{"compound": "HoTl (100) [Pm-3m]/La3TaO7 (001) [Cmcm] Schottky contact", "method": "ML-r2SCAN+rVV10 with HSE06 band edges", "remark": "this method failed a lab check; 4f levels left out", "n-type SBH [eV]": 0.57}
{"compound": "Pnnm CuSe2(001) on I41/amd YVO4(100)", "method": "ML-r2SCAN+rVV10 with HSE06 band edges", "remark": "this method failed a lab check", "n-type SBH [eV]": 0.92}
{"compound": "YbSi2 (10-11) [P6/mmm]/InSbS3 (001) [Pnma] Schottky contact", "method": "ML-r2SCAN+rVV10 with HSE06 band edges", "remark": "this method failed a lab check", "n-type SBH [eV]": 0.16}
{"compound": "R32 Ni3Se2(10-11) on Cmc21 Si2N2O(100)", "method": "ML-r2SCAN+rVV10 with HSE06 band edges", "remark": "this method failed a lab check", "n-type SBH [eV]": 4.01}
{"compound": "YPt2 (100) [Fd-3m]/Bi2Al4O9 (001) [Pbam] Schottky contact", "method": "ML-r2SCAN+rVV10 with HSE06 band edges", "remark": "this method failed a lab check", "n-type SBH [eV]": 0.87}
{"compound": "NbRu (101) [P4/mmm]/BeF2 (10-11) [P3121] Schottky contact", "method": "ML-r2SCAN+rVV10 with HSE06 band edges", "remark": "this method failed a lab check", "n-type SBH [eV]": 3.43}
{"compound": "PtSi (100) [Pnma]/BP (110) [F-43m] Schottky contact, fit 2", "method": "ML-r2SCAN+rVV10 with HSE06 band edges", "remark": "this method failed a lab check", "n-type SBH [eV]": 1.39}
{"compound": "CuTe (001) [Pmmn]/CuGaSe2 (110) [I-42d] Schottky contact", "method": "ML-r2SCAN+rVV10 with HSE06 band edges", "remark": "this method failed a lab check", "n-type SBH [eV]": 0.59}
{"compound": "PtSi (101) [Pnma]/HgF2 (110) [Fm-3m] Schottky contact", "method": "ML-r2SCAN+rVV10 with HSE06 band edges", "remark": "this method failed a lab check", "n-type SBH [eV]": -0.09}
{"compound": "TbZn (110) [Pm-3m]/CaWO4 (101) [I41/a] Schottky contact", "method": "ML-r2SCAN+rVV10 with HSE06 band edges", "remark": "this method failed a lab check; 4f levels left out", "n-type SBH [eV]": 0.55}
{"compound": "TiGe2 (111) [Fddd]/Al5C3N (0001) [P63/mmc] Schottky contact", "method": "ML-r2SCAN+rVV10 with HSE06 band edges", "remark": "this method failed a lab check", "n-type SBH [eV]": 1.12}
{"compound": "TiSi2 (010) [Cmcm]/BN (0001) [P63/mmc] Schottky contact", "method": "ML-r2SCAN+rVV10 with HSE06 band edges", "remark": "this method failed a lab check", "n-type SBH [eV]": 1.75}
{"compound": "Re (0001) [P63/mmc]/KPrTe2 (10-14) [R-3m] Schottky contact", "method": "ML-r2SCAN+rVV10 with HSE06 band edges", "remark": "this method failed a lab check; 4f levels left out", "n-type SBH [eV]": 0.30}
{"compound": "YB2 (10-11) [P6/mmm]/TiO2 (101) [I41/amd] Schottky contact", "method": "ML-r2SCAN+rVV10 with HSE06 band edges", "remark": "this method failed a lab check", "n-type SBH [eV]": 0.09}
{"compound": "AuSn (10-11) [P63/mmc]/K2ZnO2 (001) [I4/mmm] Schottky contact", "method": "ML-r2SCAN+rVV10 with HSE06 band edges", "remark": "this method failed a lab check", "n-type SBH [eV]": 2.02}
{"compound": "HoHg (100) [Pm-3m]/Mg3Sb2 (10-11) [P-3m1] Schottky contact", "method": "ML-r2SCAN+rVV10 with HSE06 band edges", "remark": "this method failed a lab check; 4f levels left out", "n-type SBH [eV]": -0.20}